Surrogate-model predictions

| formula | method | W_sep [J/m2] |
|---|---|---|
| β-Ag₂MoO₄(110) on tetragonal CdZnTe₂(112) [zincblende (110)] | surrogate r2SCAN+rVV10 | 0.81 |